Estimated by a model fitted to DFT

| formula | theory | remark | W_sep [J/m2] |
|---|---|---|---|
| Fm3̄m BaF₂ (110) with a Cmcm TiSi₂ (021) overlayer | ML-estimated r2SCAN+rVV10 | this method failed a lab check: work of separation | 0.41 |
| Pnnm PtGe₂ (110) with a P6̄m2 WC (112̄0) overlayer | ML-estimated r2SCAN+rVV10 | - | 3.02 |
| Pt(001) on HfO2(111) (baddeleyite structure) | ML-estimated r2SCAN+rVV10 | this method failed a lab check: a work of adhesion's change between two substrates | 1.3 |
| Pnma Co₂Si (001) with a Pm3̄n V₃Sb (100) overlayer | ML-estimated r2SCAN+rVV10 | - | 4.32 |
| P6₃/mmc MnSb (101̄1) with a C2/m Nb₆C₅ (021) overlayer | ML-estimated r2SCAN+rVV10 | - | 2.58 |
| P-3m1 Co2AlSi2(0001) on P63/mmc Zr2InN(0001) | ML-estimated r2SCAN+rVV10 | - | 4.22 |
| I4/mcm Ta5Si3(110) on Pm-3m TiRu(110) | ML-estimated r2SCAN+rVV10 | - | 4.63 |
| Pm3̄m TiIr₃ (110) with a Fm3̄m LaH₂ (110) overlayer | ML-estimated r2SCAN+rVV10 | - | 3.73 |
| I4̄2d CuAlTe₂ (110) with an I4/mcm Mo₅Si₃ (110) overlayer | ML-estimated r2SCAN+rVV10 | this method failed a lab check: work of separation | 2.22 |
| Fm3̄m CdO (100) with an Im3̄m Cr (100) overlayer | ML-estimated r2SCAN+rVV10 | this method failed a lab check: work of separation | 1.98 |
| CoAl(110) on W-ended WC(0001) (tungsten carbide structure) | ML-estimated r2SCAN+rVV10 | this method has passed no lab check, and failed one on pairs that react | 4.86 |
| Pm3̄m ScAl₃ (111) with a P3̄m1 Sc₂C (101̄0) overlayer | ML-estimated r2SCAN+rVV10 | - | 1.95 |